radium chromium zirconium oxide (Ra$_2$CrZrO$_6$) [I4/m]
functional: ML-HSE06
electronic dielectric constant: 5.3

sodium zinc aluminum sulfide (Na$_3$Zn$_2$Al$_3$S$_8$) [P$\bar{4}$]
functional: ML-r2SCAN
r2SCAN high-frequency relative permittivity: 4.1

barium indium selenide (BaIn$_4$Se$_7$) [Pc]
functional: ML-HSEsol
electronic dielectric constant: 6.0

CaSm$_2$SiO$_6$ [P2$_1$/c]
functional: ML-r2SCAN
r2SCAN high-frequency relative permittivity: 3.9

KRbDy2Se4 [P-3m1]
functional: ML-r2SCAN and r2SCAN+rVV10
electronic dielectric constant: 5.0

SnSeS [C2/m]
functional: ML-HSE06
electronic dielectric constant: 7.1

Li2O [Fm-3m]
functional: ML-r2SCAN
r2SCAN high-frequency relative permittivity: 2.7

Mg4TeSe3 [P-43m]
functional: ML-r2SCAN
r2SCAN high-frequency relative permittivity: 4.4

Cs$_5$PPb$_2$S$_4$O$_{19}$ [P$\bar{1}$]
functional: ML-HSE06
electronic dielectric constant: 2.6

V$_4$Mg$_2$GdBrO$_{10}$ [P2$_1$2$_1$2$_1$]
functional: ML-r2SCAN
electronic dielectric constant: 5.6

calcium manganese sulfide (Ca$_2$MnS$_4$) [I4$_1$/acd]
functional: ML-HSE06, on the structure from r2SCAN+U
electronic dielectric constant: 7.9

Cu$_3$Gd$_4$Na$_{12}$S$_2$Cl$_{23}$ [Cmce]
functional: ML-r2SCAN
r2SCAN high-frequency relative permittivity: 3.1